Surrogate-model predictions

film of Mo3B2(110) on TiSe2(0001) by surrogate r2SCAN+rVV10 => W_sep 2.36 J/m²
I-42d CdSiAs2(101) on Fm-3m SrF2(110) by surrogate r2SCAN+rVV10 => W_sep 0.34 J/m²
film of CoPt(001) on MnSb(10-11) by surrogate r2SCAN+rVV10 => W_sep 3.53 J/m²
BeAl2O4(101) covered by Sc(0001) by surrogate r2SCAN+rVV10 (remark: this method failed a lab check: a work of adhesion's change between two substrates) => W_sep 2.32 J/m²
film of SrTiO3(100) on MgIn2S4(100) by surrogate r2SCAN+rVV10 => W_sep 0.63 J/m²
film of SiO2(101) (P4_12_12) on Ba3In2O6(001) by surrogate r2SCAN+rVV10 => W_sep 1.97 J/m²
film of SiO2(101) (I-42d) on FeSe2(001) by surrogate r2SCAN+rVV10 => W_sep 1.42 J/m²
film of MoB(001) on Ta(100) by surrogate r2SCAN+rVV10 => W_sep 5.11 J/m²
Pbcn FeAl3Si2(110) on P6/mmm YCo5(11-21) by surrogate r2SCAN+rVV10 => W_sep 4.14 J/m²
P42/mnm RuO2(100) on P42/mnm TiO2(100) by surrogate r2SCAN+rVV10 (remark: this method failed a lab check: work of separation) => W_sep 2.74 J/m²
Fm-3m Ag(110) on Pna21 MgGeN2(010) by surrogate r2SCAN+rVV10 (remark: this method failed a lab check: work of separation) => W_sep 1.13 J/m²
film of Fe(110) on BaMg2P2(10-11) by surrogate r2SCAN+rVV10 (remark: this method failed a lab check: work of separation) => W_sep 1.57 J/m²
Pnma NiGe(001) on Fd-3m ScNi2(100) by surrogate r2SCAN+rVV10 => W_sep 3.44 J/m²
Pm-3m Ni3Si(111) on Pm-3m TmAu(111) by surrogate r2SCAN+rVV10 => W_sep 3.18 J/m²
Fm-3m PbF2(110) on Fm-3m K2Pt(110) by surrogate r2SCAN+rVV10 => W_sep 0.74 J/m²
Cmcm Hf3AlN(001) on Pbam Y4C5(010) by surrogate r2SCAN+rVV10 => W_sep 3.47 J/m²
film of WC(10-10) on SrPd2(100) by surrogate r2SCAN+rVV10 => W_sep 3.22 J/m²
Pnma HfSi(210) on P-421m AgYTe2(001) by surrogate r2SCAN+rVV10 (remark: this method failed a lab check: work of separation) => W_sep 0.86 J/m²
Fm-3m Au(110) on Cmcm LaRh(010) by surrogate r2SCAN+rVV10 => W_sep 2.86 J/m²
film of BiTi8O7(010) on LuMg(111) by surrogate r2SCAN+rVV10 => W_sep 1.9 J/m²
film of V2AlC(0001) on YAlO3(100) by surrogate r2SCAN+rVV10 (remark: this method failed a lab check: work of separation) => W_sep 2.25 J/m²
film of CeO2(110) on Ca2Nb2O7(110) by surrogate r2SCAN+rVV10 => W_sep 1.31 J/m²
P-31m SrSb2O6(10-12) on Pnnm Bi2O2S(021) by surrogate r2SCAN+rVV10 => W_sep 0.76 J/m²
P-3m1 Ba5Ta4O15(0001) on Fm-3m CaSe(100) by surrogate r2SCAN+rVV10 => W_sep 0.44 J/m²
film of TiGe2(001) on Cu2CdGeTe4(001) by surrogate r2SCAN+rVV10 (remark: this method failed a lab check: work of separation) => W_sep 1.2 J/m²
film of SrCaSn(100) on LiZnN(110) by surrogate r2SCAN+rVV10 => W_sep 1.22 J/m²
I-4 Zr3Te(110) on P63/mmc Os(10-11) by surrogate r2SCAN+rVV10 => W_sep 5.44 J/m²
film of V2C(010) on Mo2C(010) by surrogate r2SCAN+rVV10 => W_sep 7.38 J/m²
P63/mcm Ti5Si3(10-10) on P63/mmc NbSe2(0001) by surrogate r2SCAN+rVV10 => W_sep 2.83 J/m²
film of Hf3Si2(100) on TaSb2(20-1) by surrogate r2SCAN+rVV10 => W_sep 2.69 J/m²
film of Au(111) on Pd(111) by surrogate r2SCAN+rVV10 => W_sep 2.92 J/m²
P63/mmc Ti2InN(0001) on I4/mcm Ta2Ni(211) by surrogate r2SCAN+rVV10 => W_sep 5.08 J/m²